According to ML-DFT (r2SCAN), the (10-12) surface of Zn [P63/mmc] has a work function Φ of 4.21 eV.